These calculated values have been blurred a little, so none is exact

{"formula": "zinc-blende indium phosphide", "case": "interstitial tungsten (W(i)) diffusion, charge state +1, unpaired electrons: 1", "xc": "approximate HSE06", "remark": "The search reached its limit of time before it had tried every likely hop, so a lower path is likelier than usual; If the spin changes on the way, to 3 unpaired electrons, the barrier in r2SCAN could be as low as 0.95 eV; If the spin changes on the way, to 3 unpaired electrons, the barrier in HSE06 could be as low as 0.78 eV", "migration energy (E_m) for three-dimensional transport [eV]": 1.06}
{"formula": "hexagonal boron nitride", "case": "interstitial manganese (Mn(i)) diffusion, charge state 0, unpaired electrons: 3", "xc": "approximate HSE06", "migration energy in the (0 0 1) plane [eV]": 0.64}
{"formula": "wurtzite aluminum nitride", "case": "diffusion of aluminum-site zinc via aluminum vacancies, charge state -4", "xc": "approximate r2SCAN", "remark": "The guest and the vacancy have formal charges of one sign, so they may repel, and be kept together only by the definition", "migration energy in the (0 0 1) plane [eV]": 2.73}
{"formula": "zircon-type hafnium silicate", "case": "interstitial fluorine (F(i)) diffusion, charge state +1", "xc": "approximate r2SCAN", "migration barrier height along [1 0 0] [eV]": 1.57}
{"formula": "diamond-cubic germanium", "case": "interstitial chlorine (Cl(i)) diffusion, charge state +1", "xc": "approximate HSE06", "migration energy (E_m) for three-dimensional transport [eV]": 1.74}
{"formula": "Ti", "sg": "P63/mmc", "case": "W migration by the vacancy mechanism, hcp, on Ti's site, paired with a vacancy of Ti", "xc": "approximate r2SCAN", "migration energy in the (0 0 1) plane [eV]": 0.46}
{"formula": "α-quartz silica", "case": "interstitial zinc (Zn(i)) diffusion, charge state 0", "xc": "approximate r2SCAN", "migration barrier height along [0 0 1] [eV]": 0.3}
{"formula": "ordered zinc-blende SiGe", "case": "interstitial cobalt (Co(i)) diffusion, charge state 0, unpaired electrons: 1", "xc": "approximate r2SCAN", "remark": "The lowest form's or the saddle's largest moves, in the smaller cell and then in HSE06, add up to over 0.8 Å, so HSE06's value is less sure; In HSE06 the form with 3 unpaired electrons is 0.11 eV lower, and its own barrier is 0.89 eV", "migration energy (E_m) for three-dimensional transport [eV]": 0.49}
{"formula": "Cu2O", "sg": "Pn-3m", "case": "Ge migration by the interstitial mechanism, cuprite, charge +2", "xc": "approximate r2SCAN", "migration energy (E_m) for three-dimensional transport [eV]": 0.15}
{"formula": "CdTe", "sg": "F-43m", "case": "Pd migration by the interstitial mechanism, zinc-blende, charge 0", "xc": "approximate r2SCAN", "migration energy (E_m) for three-dimensional transport [eV]": 0.24}
{"formula": "orthorhombic yttrium fluoride", "case": "interstitial arsenic (As(i)) diffusion, charge state -1", "xc": "approximate HSE06", "migration energy (E_m) for three-dimensional transport [eV]": 1.14}
{"formula": "bixbyite scandium oxide", "case": "diffusion of scandium-site hafnium via scandium vacancies, charge state -2", "xc": "approximate HSE06", "migration energy (E_m) for three-dimensional transport [eV]": 3.1}
{"formula": "GeO2", "sg": "P42/mnm", "case": "Y migration by the vacancy mechanism, rutile, on Ge's site, paired with a vacancy of Ge, charge -5", "xc": "approximate HSE06", "remark": "The guest and the vacancy have formal charges of one sign, so they may repel, and be kept together only by the definition", "migration energy in the (1 1 0) plane [eV]": 2.53}
{"formula": "ZrO2", "sg": "P21/c", "case": "Ge migration by the vacancy mechanism, monoclinic, on Zr's site, paired with a vacancy of Zr, charge -4", "xc": "approximate r2SCAN", "migration barrier height along [0 0 1] [eV]": 2.53}
{"formula": "zinc-blende gallium antimonide", "case": "interstitial oxygen (O(i)) diffusion, charge state 0", "xc": "approximate HSE06", "migration energy (E_m) for three-dimensional transport [eV]": 1.76}
{"formula": "SiC", "sg": "F-43m", "case": "Ge migration by the interstitial mechanism, 3C, charge +4", "xc": "approximate r2SCAN", "migration energy (E_m) for three-dimensional transport [eV]": 4.19}
{"formula": "zinc-blende gallium arsenide", "case": "interstitial calcium (Ca(i)) diffusion, charge state +2", "xc": "approximate r2SCAN", "migration energy (E_m) for three-dimensional transport [eV]": 1.25}
{"formula": "corundum alumina", "case": "interstitial copper (Cu(i)) diffusion, charge state +2, unpaired electrons: 1", "xc": "approximate HSE06", "migration energy (E_m) for three-dimensional transport [eV]": 1.73}
{"formula": "zircon-type ZrSiO4", "case": "interstitial copper (Cu(i)) diffusion, charge state +2, unpaired electrons: 1", "xc": "approximate HSE06", "migration barrier height along [0 0 1] [eV]": 0.28}
{"formula": "polar orthorhombic hafnium oxide", "case": "diffusion of hafnium-site tungsten via hafnium vacancies, charge state -2", "xc": "approximate r2SCAN", "migration barrier height along [1 0 0] [eV]": 2.83}
{"formula": "fcc platinum", "case": "interstitial helium (He(i)) diffusion", "xc": "approximate r2SCAN", "migration energy (E_m) for three-dimensional transport [eV]": 0.43}
{"formula": "bixbyite indium oxide", "case": "interstitial silver (Ag(i)) diffusion, charge state +1", "xc": "approximate HSE06", "migration energy (E_m) for three-dimensional transport [eV]": 1.33}